About these data: all values are estimated by a machine-learned model of the named method and are neither calculated nor measured. Some random noise has been added.

In the surrogate r2SCAN description of the vanadium interstitial at the plane of contact between amorphous TiO2 and Si(001) (remark: an idealized interface; a learned potential made the glass), the energy of segregation (dopant at the optimal interface site minus dopant in the semiconductor) is -0.4 eV.
In the case of an extra Co atom between lattice sites at the interface between Ta5Sb4 and Ge(111) (remark: an idealized interface), the segregation energy (final minus initial energy as the dopant leaves the semiconductor interior for the best interface site) from surrogate r2SCAN is -2.0 eV.
Surrogate r2SCAN | Te substituting for Ge at the interface of Ge(001) with an overlayer of Ir (remark: an idealized interface) | minimum segregation energy (interface minus semiconductor interior, at the most favourable site) | -1.9 eV
Turning to interstitial Nb at the interface that SiGe(110) forms with IrGe (remark: an idealized interface), the surrogate r2SCAN segregation energy (final minus initial energy as the dopant leaves the semiconductor interior for the best interface site) amounts to -2.2 eV.
Our surrogate r2SCAN estimate of the interface segregation energy for the EuSi2/Si(110) interface with Zn occupying one Si site (remark: an idealized interface) is -2.1 eV.
According to surrogate r2SCAN, the interfacial segregation energy (energy at the preferred interface site, taking the semiconductor interior as zero) for a single Ta interstitial at an interface site in the CuSe2/Si(001) stack (remark: an idealized interface) equals -2.4 eV.
The entry for an interface between Y (hcp) and SiGe(001) containing substitutional C (remark: an idealized interface) records the surrogate r2SCAN segregation energy (negative when the best interface site is more stable than a site inside the semiconductor) as about -0.4 eV.
We report the surrogate r2SCAN interface segregation energy (referenced to the dopant inside the semiconductor, negative if the best interface site attracts it) for an extra Au atom between lattice sites where Gd3Si5 meets SiGe(110) (remark: an idealized interface) as -3.53 eV.
Estimated segregation energy (dopant energy at the best interface site minus that inside the semiconductor) for one B atom in place of a host Ge atom at the Ge(001) face beneath a layer of Er5Si3 (remark: an idealized interface) (surrogate r2SCAN): -0.7 eV.
For the Al_Si substitutional defect at the buried interface of TaN-covered Si(111) (remark: an idealized interface), the bulk-to-interface segregation energy at the surrogate r2SCAN level of theory is -2.4 eV.
Here the solute segregation energy (energy with the dopant at its preferred interface site less that with it in the semiconductor) for the Bi_Si substitutional defect sitting between the SrSi (relaxed from COD 1538529) film and the Si(110) surface (remark: an idealized interface) is given by surrogate r2SCAN as about -1.06 eV.
System: interstitial H at the interface of ZrMo2 on Si(001) (remark: an idealized interface); functional: surrogate r2SCAN; interfacial segregation energy: -1.0 eV.
The entry for one Cu atom in an interstitial position at the plane of contact between Ga (α-gallium) and Ge(001) (remark: an idealized interface) records the surrogate r2SCAN segregation energy (minimum dopant energy over interface sites minus its energy within the semiconductor) as -1.4 eV.
